compound & symmetry & system & theory & remark & result \\
\hline
Sn$_{0.47}$Si$_{0.46}$Ga$_{0.07}$O$_{1.965}$ glass & - & - & ML-r2SCAN+rVV10 & a learned potential made the glass & density 4.33 g cm⁻³ \\
monoclinic Rb$_{7}$NbCdIn$_{2}$SnAs$_{8}$ & P2$_{1}$/c & - & ML-DFT-r2SCAN & - & ε$_{∞}$ (r2SCAN) 6.87 \\
Sr$_{0.5}$Pb$_{0.5}$Sn$_{0.75}$Ti$_{0.25}$O$_{3}$–potassium tantalate heterointerface, pseudomorphic on K$_{0.5}$Ag$_{0.5}$Ta$_{0.75}$Sb$_{0.25}$O$_{3}$(001) & - & - & an ML model of a dielectric-dependent hybrid+SOC & this method failed a lab check & conduction band lineup (KTaO$_{3}$ measured from Sr$_{0.5}$Pb$_{0.5}$Sn$_{0.75}$Ti$_{0.25}$O$_{3}$) -1.01 eV \\
beryllium oxide (11−20) (wurtzite type) with a nickel monoaluminide (110) overlayer & - & - & ML-r2SCAN+rVV10 with HSE06 band edges & - & n-SBH 4.97 eV \\
MgZnSnGeN4 & Pc & (010) surface & an ML model of the study of adsorption in HSE06+D4 (starting from r2SCAN+rVV10's structures) & - & HSE06+D4 adsorption energy of sulfur -0.54 eV \\
orthorhombic LaBa$_{2}$GeSi$_{4}$(010) surface & Amm2 & - & ML-RPBE & - & *CO adsorption energy ΔE from RPBE -0.65 eV \\
magnesium deposited on diamond (100) & - & - & ML-r2SCAN with HSE06 band edges & this method failed a lab check & n-SBH 4.47 eV \\
Ca2ScTi2TaN6 & P3m1 & - & ML-DFT-PBEsol & - & bulk modulus B$_{0}$ 217 GPa \\
Zr$_{0.53}$Hf$_{0.37}$Ta$_{0.1}$O$_{x}$N$_{y}$ glass (N/(N+O) = 0.63) & - & - & ML-r2SCAN with HSE06's shift & a learned potential made the glass; this method failed a lab check & estimated E$_{Tauc}$ 2.87 eV \\
zirconium disilicide deposited on zinc selenide (110) & - & - & ML-DFT-r2SCAN & - & specific interfacial energy 0.16 J/m2 \\
orthorhombic Ba$_{2}$CoSn$_{2}$As$_{2}$Rh$_{3}$ & Pmn2$_{1}$ & - & ML-DFT-r2SCAN & - & E$_{form}$ -0.68 eV per atom \\
rhombohedral Cs$_{4}$RbLiFe$_{2}$F$_{12}$ & R-3m & neutral Cs vacancy defect, Cs-rich & ML-r2SCAN+U & - & ΔE$_{f}$ 6.40 eV \\